Estimates for ideal, clean interfaces

Task: estimate the surrogate r2SCAN+rVV10 result for orthorhombic V6Si5(010) deposited on tetragonal FeNi(001).
Answer: W_sep 4.8 J m⁻²

Task: estimate the surrogate r2SCAN+rVV10 result for tetragonal zinc diphosphide (001) deposited on hexagonal aluminum nitride (10-10).
Answer: W_sep 1.7 J m⁻²

Task: estimate the surrogate r2SCAN+rVV10 result for Pbam Ru5Si3(010) on Pm-3m PrHg(110).
Answer: W_sep 3.6 J m⁻²

Task: estimate the surrogate r2SCAN+rVV10 result for half-Heusler HoAuSn(110) deposited on tetragonal InGaAs2(112) [zincblende (110)].
Answer: W_sep 1.5 J m⁻²

Task: estimate the surrogate r2SCAN+rVV10 result for cubic trivanadium silicide (100) deposited on tetragonal Ba4Sb2O(001) (remark: this method failed a lab check: work of separation).
Answer: W_sep 1.3 J m⁻²

Q: What does surrogate r2SCAN+rVV10 give for cubic lanthanum hafnate (110) deposited on cubic gallium antimonide (110)?
A: The W_sep is 0.5 J m⁻².

Task: estimate the surrogate r2SCAN+rVV10 result for hexagonal rhenium(10-11) deposited on α-Cr2O3(01-12) (remark: this method failed a lab check: work of separation).
Answer: W_sep 2.7 J m⁻²

Q: What does surrogate r2SCAN+rVV10 give for tetragonal InGaAs2(001) [zincblende (100)] deposited on monoclinic lithium orthotantalate (001)?
A: The W_sep is 1 J m⁻².

Task: estimate the surrogate r2SCAN+rVV10 result for P63/mmc Mg(0001) on R-3c InBO3(10-11) (remark: this method failed a lab check: work of separation).
Answer: W_sep 2 J m⁻²

Q: What does surrogate r2SCAN+rVV10 give for P42/mnm RuO2(100) on R-3m Ba2PCl(01-12) (remark: this method failed a lab check: work of separation)?
A: The W_sep is 1 J m⁻².

Task: estimate the surrogate r2SCAN+rVV10 result for cubic LaMg2(110) deposited on orthorhombic zinc orthostannate (010) [spinel (110)] (remark: this method failed a lab check: work of separation).
Answer: W_sep 4.5 J m⁻²

Task: estimate the surrogate r2SCAN+rVV10 result for hexagonal magnesium(10-10) deposited on emplectite BiCuS2(001) (remark: this method failed a lab check: work of separation).
Answer: W_sep 1.4 J m⁻²

Task: estimate the surrogate r2SCAN+rVV10 result for Pm-3m YbPd(110) on P63mc CdS(11-20) (remark: this method failed a lab check: work of separation).
Answer: W_sep 1.5 J m⁻²

Task: estimate the surrogate r2SCAN+rVV10 result for cubic SrMg(100) deposited on cubic cobalt monosilicide (100).
Answer: W_sep 2.6 J m⁻²

Q: What does surrogate r2SCAN+rVV10 give for the cadmium(0001)/yttrium phosphate (100) interface (remark: this method failed a lab check: a work of adhesion's change between two substrates)?
A: The W_sep is 0.4 J m⁻².

Q: What does surrogate r2SCAN+rVV10 give for β-Mo2N(100) deposited on orthorhombic Ag5SbS4(010) (remark: this method failed a lab check: work of separation)?
A: The W_sep is 2.3 J m⁻².

Q: What does surrogate r2SCAN+rVV10 give for Pm-3m TmAu(100) on Pm-3m Po(100)?
A: The W_sep is 2.2 J m⁻².

Task: estimate the surrogate r2SCAN+rVV10 result for the nickel(001)/platinum silicide (210) interface (remark: this method has passed no lab check, and failed one on pairs that react).
Answer: W_sep 3.5 J m⁻²

Task: estimate the surrogate r2SCAN+rVV10 result for cubic yttrium monoselenide (100) deposited on tetragonal SrGa4(112).
Answer: W_sep 1 J m⁻²

Task: estimate the surrogate r2SCAN+rVV10 result for α-Ti3SiC2(0001) deposited on AlB2-type ThNi2(10-11).
Answer: W_sep 3.8 J m⁻²

Task: estimate the surrogate r2SCAN+rVV10 result for tetragonal BaZrN2(001) deposited on orthorhombic strontium hafnate (010).
Answer: W_sep 2.7 J m⁻²

Q: What does surrogate r2SCAN+rVV10 give for rhombohedral LaCuO3(10-14) deposited on hexagonal gallium nitride (11-20) (remark: this method failed a lab check: work of separation)?
A: The W_sep is 1.9 J m⁻².

Task: estimate the surrogate r2SCAN+rVV10 result for D8m pentavanadium trisilicide (101) deposited on trigonal silica(10-10) (remark: this method failed a lab check: work of separation).
Answer: W_sep 3.2 J m⁻²

Q: What does surrogate r2SCAN+rVV10 give for tetragonal CuAu(101) deposited on hexagonal cadmium(0001)?
A: The W_sep is 1.8 J m⁻².

Task: estimate the surrogate r2SCAN+rVV10 result for hexagonal tungsten carbide (10-10) deposited on cubic potassium hexachloropalladate(IV) (111) (remark: this method failed a lab check: work of separation).
Answer: W_sep 0.4 J m⁻²

Task: estimate the surrogate r2SCAN+rVV10 result for Y(0001) on C(110) (diamond structure) (remark: this method failed its lab check).
Answer: W_sep 4.7 J m⁻²

Q: What does surrogate r2SCAN+rVV10 give for face-centered cubic silver(110) deposited on orthorhombic divanadium carbide (010)?
A: The W_sep is 2.5 J m⁻².

Task: estimate the surrogate r2SCAN+rVV10 result for monoclinic Nb2Se3(10-1) deposited on orthorhombic HfGeTe4(010) (remark: this method failed a lab check: work of separation).
Answer: W_sep 0.2 J m⁻²

Q: What does surrogate r2SCAN+rVV10 give for fcc copper(110) deposited on orthorhombic Sr3GeO(100) (remark: this method failed a lab check: work of separation)?
A: The W_sep is 1.5 J m⁻².

Task: estimate the surrogate r2SCAN+rVV10 result for the iridium(111)/strontium molybdate (001) interface (remark: this method failed a lab check: a work of adhesion's change between two substrates).
Answer: W_sep 0.8 J m⁻²

Task: estimate the surrogate r2SCAN+rVV10 result for Fm-3m Co2MnAl(111) on P63/mmc NiSb(10-10).
Answer: W_sep 2.9 J m⁻²

Task: estimate the surrogate r2SCAN+rVV10 result for cubic ZrRh3(100) deposited on cubic Pd13Te3(100).
Answer: W_sep 3.9 J m⁻²